ML-r2SCAN predicts that Co$_5$Ge [Cmme] has a largest spin moment within a sphere of 2.0 μB.
ML-r2SCAN gives Mn$_3$O$_4$Sb [R$\bar{3}$m] a largest spin moment within a sphere of 4.1 μB.
ML-r2SCAN gives MnRhTeO$_6$ [P$\bar{3}$1c] a largest spin moment within a sphere of 3.9 μB.
ML-r2SCAN predicts that Ta$_2$ReOs [Fm$\bar{3}$m] has a largest spin moment within a sphere of 0.4 μB.
ML-r2SCAN+U gives CaSc2MoO6 [P1] a largest spin moment within a sphere of 1.1 μB.
ML-r2SCAN+U gives Ca$_2$CoO$_3$Cl [P2$_1$/m] a largest spin moment within a sphere of 2.8 μB.
ML-r2SCAN gives GdGa$_2$ [I4/mmm] a largest spin moment within a sphere of 7.2 μB.
ML-r2SCAN predicts that Hf$_6$Zr$_6$V$_3$SnRu$_3$ [P$\bar{3}$m1] has a largest spin moment within a sphere of 1.8 μB.
ML-r2SCAN predicts that Co$_3$Pt$_{12}$Al [P4/mmm] has a largest spin moment within a sphere of 2.4 μB.
ML-r2SCAN gives Ba$_3$SrU$_4$N$_8$O$_4$ [P1] a largest spin moment within a sphere of 0.8 μB.
ML-r2SCAN+U predicts that SrCoO$_2$Cl [Cmcm] has a largest spin moment within a sphere of 1.8 μB.
ML-r2SCAN gives Th$_3$Mn$_3$Ga$_2$Si [P4/mbm] a largest spin moment within a sphere of 3.7 μB.
ML-r2SCAN+U predicts that LiMnP$_3$O$_9$ [P2$_1$2$_1$2$_1$] has a largest spin moment within a sphere of 4.3 μB.
ML-r2SCAN+rVV10 gives Rb4ThU2Te4PbS4 [P21/c] a largest spin moment within a sphere of 2.2 μB.
ML-r2SCAN predicts that Hf$_4$Fe$_3$In$_{16}$ [P4/mmm] has a largest spin moment within a sphere of 2.3 μB.
ML-r2SCAN predicts that Zr$_3$Nb$_3$V$_3$Sn$_3$Pd$_5$ [Cmmm] has a largest spin moment within a sphere of 1.6 μB.
ML-r2SCAN gives VCoRhPt [I$\bar{4}$m2] a largest spin moment within a sphere of 2.1 μB.
ML-r2SCAN predicts that Mg$_2$FeNiGe$_2$ [Ibam] has a largest spin moment within a sphere of 2.7 μB.
ML-r2SCAN predicts that CoPt$_7$Ga$_2$Sb$_2$ [I4/mmm] has a largest spin moment within a sphere of 2.2 μB.
ML-r2SCAN predicts that CaY$_2$RuO$_6$ [P$\bar{1}$] has a largest spin moment within a sphere of 1.1 μB.
ML-r2SCAN+U predicts that Ca$_2$HfTaFeSe$_6$O$_2$ [P2$_1$/c] has a largest spin moment within a sphere of 3.6 μB.
ML-r2SCAN predicts that Hf$_6$Cu$_5$Rh [C2/m] has a largest spin moment within a sphere of 0.2 μB.
ML-r2SCAN predicts that TiRuPt [Cm] has a largest spin moment within a sphere of 0.4 μB.
ML-r2SCAN predicts that MnZn$_2$Cu$_5$Au$_3$ [P$\bar{6}$m2] has a largest spin moment within a sphere of 4.1 μB.
ML-r2SCAN predicts that Ti$_5$Mn$_4$Al$_2$Ni$_5$ [P31m] has a largest spin moment within a sphere of 2.7 μB.
ML-r2SCAN+rVV10 gives UTl$_3$SbS$_5$ [P3$_2$21] a largest spin moment within a sphere of 1.7 μB.
ML-r2SCAN+rVV10 gives Hf13H9MnNO5 [Imma] a largest spin moment within a sphere of 2.7 μB.
ML-r2SCAN gives NiTa$_3$Au$_4$ [I4/mmm] a largest spin moment within a sphere of 0.6 μB.
ML-r2SCAN predicts that Pr$_3$Si$_{11}$IrRu$_3$Pt$_3$ [P3m1] (remark: 4f moments left out) has a largest spin moment within a sphere of 0.3 μB.
ML-r2SCAN predicts that MnRh$_{14}$Au [R$\bar{3}$m] has a largest spin moment within a sphere of 3.8 μB.
ML-r2SCAN gives Y$_2$Mn$_2$Sr$_2$Al [C2/m] a largest spin moment within a sphere of 3.8 μB.
ML-r2SCAN predicts that Mg$_3$Mn$_4$Ge$_4$ [C2/m] has a largest spin moment within a sphere of 3.5 μB.